Estimated by a model fitted to DFT

When a hexagonal Ti2AlN(0001)/cubic Ti3InN(100) junction is calculated with surrogate r2SCAN+rVV10, the ideal work of separation is 4 J m⁻².

When an orthorhombic SrY2O4(001)/cubic Tl2PtCl6(110) junction is calculated with surrogate r2SCAN+rVV10, the ideal work of separation is 0.7 J m⁻².